These calculated values have been blurred a little, so none is exact

Crystal  System  Theory  Transition level (0/−2) above Ev [eV]
monoclinic hafnium oxide  silicon atom occupying a hafnium lattice site next to a silicon atom occupying a hafnium lattice site  approximate HSE06 hybrid DFT  4.82